Estimates, from a fitted model

For each compound: ML-estimated energy gap [electron volts]; ML-estimated Young's modulus [gigapascals]; ML-estimated incompressibility [GPa]
BaLi2Ge0.8Si0.2S4 (I-42m, tetragonal), 3.66, 55, 44
LaBiTe2O, 0.48, 59, 47
Li1.9Cu0.1In2GeS6, 3.14, 46.3, 35
BaZr0.6Hf0.4N2, 1.95, 121, 100
Eu0.92Sr0.08S, 1.75, 85, 59
TiS0.25O1.75, 2.00, 182, 170
CsRb11P4O16, 5.87, 36.7, 36
Na2CdGeSe4 (I-4, tetragonal), 2.33, 30.1, 29
Pb0.8Eu0.2S (Fm-3m, cubic), 0.85, 72, 52
Cs2Hg6O7, 2.33, 36.7, 43
VSb3S6, 1.05, 44.8, 32
RbHI2, 4.93, 12.4, 10
Ba3Te2Se6, 1.45, 46.5, 30
Ba3BrInS4, 3.38, 53, 40
Mg2Si0.8C0.2, 0.84, 120, 60
Ge0.88Ca0.12S (Fm-3m, cubic), 1.47, 60, 41
Fe2GeSe4, 0.58, 55, 41
Ca4Al2SiBi2O12, 3.96, 126, 100
AgCo2GaSe4, 1.32, 57, 60
Sn0.71Co0.29O2, 2.15, 231, 190
CuLiSe4, 1.03, 48.0, 41
TaDy2ScO7, 4.37, 222, 160
K2In2SiTe6, 1.65, 22.7, 16
Sr3BiO, 0.92, 80, 50
Tb0.06Y0.94O0.7H1.6 (Fm-3m, cubic), 2.89, 133, 90
Sr4MgC1.2Te2.8N8F2 (P21/c, monoclinic), 2.75, 64, 52
Ba3O4 (P42/mbc), 3.14, 70, 67
Cs2PbBr3Cl3, 2.47, 14.5, 11
In0.16Ga0.84N, 2.75, 245, 180
Ba4Si3S9Cl2, 3.81, 40.2, 32
NaZnC3P3 (R-3, rhombohedral), 3.22, 25.5, 23
C4N5Cl3O3 (P21/m, monoclinic), 3.95, 12.0, 9